A fitted model's guesses:

We ran ML-r²SCAN on HfMo (Pm-3m) and found that its average linear thermal expansion coefficient at 300 K is 8 ppm/K.